Task: estimate the ML-GGA-PBEsol result for RaCaPt4 [F-43m].
Answer: bulk modulus 134 GPa

Q: What does ML-r²SCAN give for monoclinic Ir4Cu24Al8Y3 [C2]?
A: The bulk modulus is 149 GPa.

Task: estimate the ML-r²SCAN result for tetragonal Al5NiV4 [P4/mmm].
Answer: bulk modulus 128 GPa

Q: What does ML-r²SCAN give for tetragonal Al2ZnGeN4 [I-42m]?
A: The bulk modulus is 201 GPa.

Task: estimate the ML-r²SCAN result for tetragonal Al4Ag8Ba [I4/mmm].
Answer: bulk modulus 84 GPa

Task: estimate the ML-r²SCAN result for Ca16GaCu2Au3 [R3m].
Answer: bulk modulus 26 GPa

Task: estimate the ML-r²SCAN result for rhombohedral La2SF [R-3m].
Answer: bulk modulus 75 GPa

Q: What does ML-r²SCAN give for La4AgGa3 [P4/mmm]?
A: The bulk modulus is 55 GPa.

Task: estimate the ML-r²SCAN result for trigonal Bi2NdK3O6 [P-3].
Answer: bulk modulus 37 GPa

Q: What does ML-r2SCAN+U give for triclinic RhBi4InCr2O12 [P-1]?
A: The bulk modulus is 141 GPa.

Q: What does ML-r2SCAN+rVV10 give for ZrTi7Bi8 [P42/mnm]?
A: The bulk modulus is 74 GPa.

Task: estimate the ML-r²SCAN result for La3Ru3SiSb2 [P-62m].
Answer: bulk modulus 103 GPa

Q: What does ML-r²SCAN give for orthorhombic InAgZr4 [Cmmm]?
A: The bulk modulus is 101 GPa.

Q: What does ML-r²SCAN give for trigonal Sn5Te8 [P-3m1]?
A: The bulk modulus is 23 GPa.

Task: estimate the ML-r²SCAN result for hexagonal ZnP [P63/mmc].
Answer: bulk modulus 84 GPa

Task: estimate the ML-r2SCAN+rVV10 result for La6TeSe2S3 [C2/m].
Answer: bulk modulus 78 GPa

Q: What does ML-r²SCAN give for orthorhombic IrMgGe [Pnma]?
A: The bulk modulus is 142 GPa.

Q: What does ML-r2SCAN+rVV10 give for tetragonal GaCa2ScTe [P4/mmm]?
A: The bulk modulus is 47 GPa.

Task: estimate the ML-r²SCAN result for rhombohedral AuZn2Fe [R-3m].
Answer: bulk modulus 124 GPa

Q: What does ML-r²SCAN give for triclinic Fe3ZnY12Ge3 [P-1]?
A: The bulk modulus is 58 GPa.

Task: estimate the ML-r²SCAN result for orthorhombic Hf13P12S2N4 [Cmcm].
Answer: bulk modulus 131 GPa

Q: What does ML-r²SCAN give for tetragonal WSr2O4S [P4/mbm]?
A: The bulk modulus is 82 GPa.

Q: What does ML-r²SCAN give for orthorhombic Cd8DyTb3 [Amm2]?
A: The bulk modulus is 64 GPa.

Task: estimate the ML-GGA-PBEsol result for hexagonal Bi3NiV5 [P63/mcm].
Answer: bulk modulus 127 GPa

Task: estimate the ML-r²SCAN result for rhombohedral Ga6WPtBa2 [R-3m].
Answer: bulk modulus 76 GPa

Q: What does ML-r²SCAN give for rhombohedral InLa3As2Te2 [R3m]?
A: The bulk modulus is 38 GPa.

Q: What does ML-r²SCAN give for AmInTe3O9 [P-1]?
A: The bulk modulus is 46 GPa.

Task: estimate the ML-r²SCAN result for tetragonal Ni15V4Ti [P4/mmm].
Answer: bulk modulus 226 GPa

Q: What does ML-r²SCAN give for orthorhombic Sn2AuIr8Nb9Si7 [Imm2]?
A: The bulk modulus is 207 GPa.

Q: What does ML-r2SCAN+rVV10 give for monoclinic BiSn2Mg [P21/m]?
A: The bulk modulus is 45 GPa.

Q: What does ML-r²SCAN give for hexagonal RhNi10FeAl4 [P-6]?
A: The bulk modulus is 196 GPa.

Q: What does ML-r2SCAN+U give for tetragonal CrS2 [P42/mmc]?
A: The bulk modulus is 70 GPa.